Machine-learning estimates, not calculations

When a defect pair of a Se dopant on a C site and an interstitial F atom in 4H-SiC is calculated with estimated HSE (remark: shallow levels aren't counted), the transition level above valence band (+1/0) is 2.86 eV.